Within ML-r2SCAN, the Ca-La-Rh-Al compound CaLaRh2Al in P6_3/mcm, #193 is found to have an E_f of -0.72 eV per atom.

In dissolved in Ag at 900 K was studied in ML-r2SCAN, where its grain boundary segregation free energy equals -0.11 eV.

CuIrSiS4 in Imma was studied in ML-r2SCAN, where its optical dielectric constant calculated with r2SCAN equals 10.4.

Within ML-r2SCAN, the (10-12) surface of BaIrV2O8 in P-3m1 is found to have a surface energy γ of 0.60 J/m².